crystal & space group & theory & bulk modulus [GPa] \\
\hline
ThNbC2 & R-3m & ML-r2SCAN+rVV10 & 219 \\